Formula  Symmetry  Functional  Static dielectric constant ε$_0$
NaBS$_2$O$_8$  P2/c  ML-r2SCAN  5.09
MgCaSrN$_2$  C2  ML-r2SCAN and r2SCAN+rVV10  16.1
AlRbTeS  I2$_1$2$_1$2$_1$  ML-r2SCAN  8.0
HfAl$_6$Sr$_7$O$_{18}$  R-3  ML-r2SCAN  13.0
SrSc2(AsO4)2F2  P212121  ML-r2SCAN  11.7
CrIn$_2$Cu$_3$O$_6$  P6$_3$/mcm  ML-r2SCAN  9.1
Ba$_{20}$As$_{12}$ClF$_3$  Fdd2  ML-r2SCAN and r2SCAN+rVV10  20.8
CdZn$_3$BeMg$_3$Se$_8$  Pmn2$_1$  ML-HSEsol  8.1
Mn$_3$Mg$_8$O$_{11}$  R-3m  ML-r2SCAN+U, with HSE06's ε∞  12.0
Ca$_2$BaO$_3$  I4/mmm  ML-r2SCAN  26.8
copper titanate  P2$_1$/c  ML-r2SCAN+U and HSE06  25.1
Y$_2$TcCsO$_6$  Pmn2$_1$  ML-r2SCAN  17.7